Estimated by a model fitted to DFT

We ran ML-r2SCAN+rVV10 on fluorite-type PrH₂(111) deposited on hexagonal WC(101̄1) and found that its work of separation is 2.77 J/m². We ran ML-r2SCAN+rVV10 on fcc Au(100) deposited on hexagonal LaCu₂(0001) and found that its work of separation is 2.84 J/m².